Surrogate-model predictions

CaCu5-type ThIr5(10-10)/orthorhombic SiSe2(010) junction; ML-r2SCAN+rVV10 (remark: this method failed a lab check: work of separation); interface separation energy 1.8 J m⁻²
delafossite PtCoO2(0001)/tetragonal BaCu2O2(100) junction; ML-r2SCAN+rVV10 (remark: this method failed a lab check: work of separation); interface separation energy 2.5 J m⁻²
tetragonal Nb3B2(110)/cubic Nb3Ge(110) junction; ML-r2SCAN+rVV10; interface separation energy 5.4 J m⁻²
Pm-3m TmAu(111) on Pm-3m TbZn(110); ML-r2SCAN+rVV10; interface separation energy 2.2 J m⁻²